# Predictions of a model fitted to DFT for possibly hypothetical materials

Crystal; Space group; Method; Vibrational free energy at 200 K [meV atom⁻¹]
orthorhombic Ca5Mg5Pd8Pt12; Imm2; ML-r2SCAN meta-GGA; -3.1
orthorhombic nickel gallate (NiGa2O4); Ama2; ML-r2SCAN meta-GGA; 62.0
monoclinic Na4Sr9Ca3Sb4O24; C2/c; ML-r2SCAN meta-GGA; 41.8
monoclinic KLaH2As2O8; C2/c; ML-r2SCAN meta-GGA; 87.2
tetragonal Cs3PuF7; P4/mbm; ML-r2SCAN+U; 1.3
hexagonal Cu3Te; P6322; ML-r2SCAN meta-GGA; -10.6
tetragonal CuV2GaS4; I-42m; ML-r2SCAN meta-GGA; 24.9
MgZnSe2; I-42d; ML-r2SCAN+rVV10; 7.7